Approximate values from a learned model for materials that may not exist (not first-principles results):

ML-DFT (r2SCAN) gives Pb₃Mg₃TeO₁₄P₂ in P321 (remark: without LO-TO splitting) a highest phonon wavenumber at q = 0 (without LO–TO splitting) of 1057 1/cm. ML-r2SCAN+U+rVV10 predicts that (SbO)₂(Ti₂O₄)(OH)₂·2H₂O in P1̄ (remark: without LO-TO splitting) has a highest phonon wavenumber at q = 0 (without LO–TO splitting) of 3775 1/cm. ML-DFT (r2SCAN) gives the InAlAs₂(110)–Pd₃P interface a γ_int of 0.4 J m⁻². ML-r2SCAN+rVV10 predicts that orthorhombic Cu₃Ge(001) with an orthorhombic PtSi(100) overlayer (remark: this method failed a lab check) has an interface separation energy of 2.5 J m⁻².